Calculated results with some random noise added

{"formula": "baddeleyite-type hafnia", "case": "La–Si defect pair (LaHf–SiHf)", "xc": "approximate HSE06 hybrid DFT", "pair binding energy for neutral pair from neutral constituents (positive = bound) [eV]": 1.22}
{"formula": "InGaZnO4", "sg": "P2/m", "case": "Zn on Ga's site next to a vacancy of In, an ordered alloy", "xc": "approximate HSE06 hybrid DFT", "remark": "the host may rearrange around Zn_Ga–v_In(-1); Zn_Ga–v_In can rearrange into a lower defect", "pair binding energy for EF = Ev + Eg/2 (positive = bound) [eV]": 0.37}
{"formula": "alpha-aluminum oxide", "case": "Ca–Ge defect pair (CaAl–GeAl)", "xc": "approximate HSE06 hybrid DFT", "remark": "some electrons of Ca_Al–Ge_Al(-4) may be the host's own; some electrons of Ge_Al(-3) may be the host's own", "pair binding energy for Ca_{Al}⁻ + Ge_{Al}³⁻ ⇌ (Ca_{Al}-Ge_{Al})⁴⁻ (positive = bound) [eV]": -0.67}
{"formula": "HfZrO4", "sg": "Pc", "case": "W on Hf's site next to Y on Zr's site, an ordered alloy", "xc": "approximate HSE06 hybrid DFT", "remark": "some electrons of W_Hf–Y_Zr(-7) may be the host's own; W_Hf–Y_Zr(-7) may not be converged; some electrons of W_Hf(-6) may be the host's own; W_Hf(-6) may not be converged; the host may rearrange around W_Hf(-6)", "pair binding energy for W_{Hf}⁶⁻ + Y_{Zr}⁻ ⇌ (W_{Hf}-Y_{Zr})⁷⁻ (positive = bound) [eV]": -0.61}
{"formula": "4H-SiC", "sg": "P63mc", "case": "B on Si's site next to B on Si's site", "xc": "approximate HSE06 hybrid DFT", "pair binding energy for neutral pair from neutral constituents (positive = bound) [eV]": 1.15}
{"formula": "wurtzite aluminum nitride", "sg": "#186", "case": "Be–Mg defect pair (BeAl–MgAl)", "xc": "approximate HSE06 hybrid DFT", "pair binding energy for Be_{Al}⁰ + Mg_{Al}⁻ ⇌ (Be_{Al}-Mg_{Al})⁻ (positive = bound) [eV]": 0.34}
{"formula": "wurtzite GaN", "sg": "P63mc", "case": "B on Ga's site next to Ge on Ga's site", "xc": "approximate HSE06 hybrid DFT", "pair binding energy for B_{Ga}⁰ + Ge_{Ga}⁺ ⇌ (B_{Ga}-Ge_{Ga})⁺ (positive = bound) [eV]": 0.05}
{"formula": "monoclinic zirconium dioxide", "sg": "#14", "case": "N–Si defect pair (NO–SiZr)", "xc": "approximate HSE06 hybrid DFT", "remark": "N_O–Si_Zr(+4) has rearranged away from the named sites", "pair binding energy for N_{O}⁴⁺ + Si_{Zr}⁰ ⇌ (N_{O}-Si_{Zr})⁴⁺ (positive = bound) [eV]": 2.19}
{"formula": "zinc blende Si0.5Ge0.5", "case": "C–P defect pair (CSi–PSi), chemically ordered alloy", "xc": "approximate HSE06 hybrid DFT", "remark": "C_Si–P_Si(+1) can rearrange into a lower defect; C_Si(0) can rearrange into a lower defect; P_Si(+1) can rearrange into a lower defect", "pair binding energy for n-type limit, EF = Ec (positive = bound) [eV]": 0.09}
{"formula": "B3 aluminum arsenide", "case": "Si–vacancy defect pair (SiAl–VAl)", "xc": "approximate HSE06 hybrid DFT", "remark": "Si_Al–v_Al can rearrange into a lower defect; v_Al can rearrange into a lower defect", "pair binding energy for Si_{Al}⁺ + V_{Al}³⁻ ⇌ (Si_{Al}-V_{Al})²⁻ (positive = bound) [eV]": 1.06}
{"formula": "β-Ga2O3", "sg": "C2/m", "case": "Be on Ga's site next to Be on Ga's site", "xc": "approximate HSE06 hybrid DFT", "pair binding energy for neutral pair from neutral constituents (positive = bound) [eV]": -0.04}
{"formula": "hexagonal lanthana", "case": "Hf–vacancy defect pair (HfLa–VLa)", "xc": "approximate HSE06 hybrid DFT", "remark": "a level of Hf_La(0) may be missing", "pair binding energy for Hf_{La}⁰ + V_{La}³⁻ ⇌ (Hf_{La}-V_{La})³⁻ (positive = bound) [eV]": 0.45}
{"formula": "silicon-I", "case": "In–In defect pair (InSi–InSi)", "xc": "approximate HSE06 hybrid DFT", "pair binding energy for In_{Si}⁻ + In_{Si}⁰ ⇌ (In_{Si}-In_{Si})⁻ (positive = bound) [eV]": 0.77}
{"formula": "alpha-quartz germania", "case": "F–H defect pair (F_{O}–H_{i})", "xc": "approximate HSE06 hybrid DFT", "pair binding energy for neutral pair from neutral constituents (positive = bound) [eV]": 2.84}
{"formula": "cubic yttria", "case": "Ca–N defect pair (CaY–NO)", "xc": "approximate HSE06 hybrid DFT", "pair binding energy for neutral pair from neutral constituents (positive = bound) [eV]": 1.37}
{"formula": "cubic diamond (carbon)", "case": "As–Ge defect pair (AsC–GeC)", "xc": "approximate HSE06 hybrid DFT", "remark": "As_C–Ge_C(-1) has rearranged away from the named sites; the host may rearrange around As_C–Ge_C(-1)", "pair binding energy for n-type limit, EF = Ec (positive = bound) [eV]": 0.15}
{"formula": "2H-WSe2", "sg": "P63/mmc", "case": "Nb on W's site next to P on Se's site", "xc": "approximate HSE06 hybrid DFT", "pair binding energy for Nb_{W}⁻ + P_{Se}⁰ + h⁺ ⇌ (Nb_{W}-P_{Se})⁰ (positive = bound) [eV]": -0.23}
{"formula": "β-silicon nitride", "case": "vacancy–H defect pair (V_{N}–H_{i})", "xc": "approximate HSE06 hybrid DFT", "remark": "the host may rearrange around v_N–H_i(0)", "pair binding energy for V_{N}⁻ + H_{i}⁺ ⇌ (V_{N}-H_{i})⁰ (positive = bound) [eV]": 2.77}
{"formula": "α-quartz silicon dioxide", "sg": "#154", "case": "Al–Mg defect pair (AlSi–MgSi)", "xc": "approximate HSE06 hybrid DFT", "pair binding energy for Al_{Si}⁻ + Mg_{Si}⁻ ⇌ (Al_{Si}-Mg_{Si})²⁻ (positive = bound) [eV]": -0.18}
{"formula": "bixbyite In2O3", "sg": "Ia-3", "case": "Zn on In's site next to interstitial F", "xc": "approximate HSE06 hybrid DFT", "remark": "Zn_In–F_i can rearrange into a lower defect; F_i can rearrange into a lower defect", "pair binding energy for Zn_{In}⁻ + F_{i}⁰ ⇌ (Zn_{In}-F_{i})⁻ (positive = bound) [eV]": 0.85}